Surrogate-model predictions for real and hypothetical materials (not first-principles results):

Q: What does ML-r²SCAN+rVV10 give for bilayer ThTe2 (remark: this method failed a lab check)?
A: The W_sep is 0.26 J/m2.